Predictions of a model fitted to DFT for known or invented materials.

formula; symmetry; theory; result
Li2Cd2O3; No. 12; ML-DFT (r2SCAN); electronic permittivity by r2SCAN 4.37
Al2SiTe; No. 122; ML-hybrid DFT (HSE06); electronic permittivity 9.6
CsTmS2; No. 166; ML-hybrid DFT (HSE06); electronic permittivity 4.51
Zn4OCl6; No. 137; ML-DFT (r2SCAN); electronic permittivity 3.18
Na2UO2(BiO3); Cmcm; ML-hybrid DFT (HSE06); electronic permittivity 3.89
Sr3Ti2Ge(BO3)6; No. 2; ML-HSE06, on the structure from r2SCAN; electronic permittivity in HSE06 3.26
CoAsS; No. 29; ML-DFT (r2SCAN); electronic permittivity 18.0
Li2SnO3; P3112; ML-DFT (r2SCAN); electronic permittivity 3.47
SrZnS2; No. 62; ML-hybrid DFT (HSE06); electronic permittivity 4.86
SrBiTaO5; Pbam; ML-HSE06, on the structure from r2SCAN; electronic permittivity 4.25
Cs4PoSe; No. 123; ML-DFT (r2SCAN); electronic permittivity 3.56
Li3RhF6; No. 148; ML-DFT (r2SCAN); electronic permittivity 2.42
AlSrInTe4; No. 74; ML-hybrid DFT (HSE06); electronic permittivity 7.61
Rb4P21I; No. 63; ML-r2SCAN and r2SCAN+rVV10; electronic permittivity 5.64
Gd2IrO6; No. 13; ML-hybrid DFT (HSE06); electronic permittivity 5.67
Cu3NbO2S2; No. 35; ML-hybrid DFT (HSE06); electronic permittivity 5.44
In2GeTe; No. 115; ML-DFT (r2SCAN); electronic permittivity 15.0
CsHoAlPS6; No. 194; ML-DFT (r2SCAN); electronic permittivity by r2SCAN 4.07
TiNb(PO4)3; R3c; ML-hybrid DFT (HSE06); electronic permittivity 3.18
Be3ZnTe2O2; No. 122; ML-HSE06, on the structure from r2SCAN+rVV10; electronic permittivity in HSE06 5.77
CuGaGeTe4; I-4; ML-DFT (r2SCAN); electronic permittivity by r2SCAN 12.9
CaMgSn2Se4; R-3m; ML-DFT (r2SCAN); electronic permittivity 10.3
BaSn2O3; No. 71; ML-hybrid DFT (HSE06); electronic permittivity 5.65
VIn2Cu2AsO10; No. 119; ML-DFT (r2SCAN); electronic permittivity by r2SCAN 4.73
C23H16S; No. 2; ML-hybrid DFT (HSE06); electronic permittivity 3.38
Lu2SnO4; No. 2; ML-DFT (r2SCAN); electronic permittivity 5.09
Ba3MgTaNbO9; No. 156; ML-DFT (r2SCAN); electronic permittivity 4.36
Zr3U2Ga3CoTe3O24; No. 15; ML-hybrid DFT (HSE06); electronic permittivity 4.47
Ca4CuAsS3; P63/mmc; ML-hybrid DFT (HSE06); electronic permittivity 6.02
ordered BeTe0.5Se0.5; No. 115; ML-hybrid DFT (HSE06); electronic permittivity 6.19
Ca2BP2F; Pnma; ML-hybrid DFT (HSE06); electronic permittivity 5.71
Na3Mg(CO3)2F; No. 203; ML-hybrid DFT (HSE06); electronic permittivity 2.17